Surrogate-model predictions (not calculations)

Calculations on the (201) facet of MnHoAgS3 (C2/m) with ML-r2SCAN+rVV10 (remark: 4f levels left out) yield an E_vac − E_VBM of 5.33 eV.
With ML-r²SCAN, we obtain for the (010) facet of Si15BN16 (Cm) an E_vac − E_VBM of 5.01 eV.
Calculations on the (100) facet of Rb2ZnZrS4 (I-4) with ML-r²SCAN yield an E_vac − E_VBM of 5.84 eV.
Calculations on the (110) facet of MgAl2SnN4 (Pmn2_1) with ML-r2SCAN+rVV10 yield an E_vac − E_VBM of 5.26 eV.